Surrogate-model predictions for real and hypothetical materials (not calculations)

When the (3 2 1) surface of cubic RuZn6 (Pm-3) is calculated with ML-DFT (r2SCAN), the work function is 4.3 eV.